Estimated by a model fitted to DFT

4H-SiC, 1NN complex of O substituting for C with Li on the C sublattice / estimated HSE06 (remark: shallow levels aren't counted) / 0/-1 thermodynamic level (from VBM): 1.68 eV
monoclinic HfO2 (P21/c), P on the O sublattice with Mo at a site normally held by Hf as its nearest neighbour / ML-predicted HSE06 (remark: shallow levels aren't counted) / +7/+5 level relative to the VBM: 1.48 eV
alpha-Al2O3 (R-3c), Fe_Al-Si_Al complex / ML-HSE06 (remark: shallow levels aren't counted) / transition level above valence band (+1/0): 3.72 eV
ZrO2 (P42/nmc), migration of interstitial Fe, tetragonal, charge +3 / surrogate r2SCAN / rate-limiting migration barrier: 1.93 eV